Output of a DFT surrogate for materials that may not exist (not first-principles results)

ML-r2SCAN+rVV10 predicts that SiPt2S4 (P41212, no. 92) has a bulk elastic modulus of 76 GPa.
ML-r2SCAN gives YSc6Se8 (Fm-3m, no. 225) a bulk elastic modulus of 79 GPa.
ML-r2SCAN predicts that Pr2Sc7ZnSn4Rh3 (Pnma, no. 62) has a bulk elastic modulus of 84 GPa.
ML-PBEsol gives LaHf6SiBiSb9 (Cmcm, no. 63) a bulk elastic modulus of 93 GPa.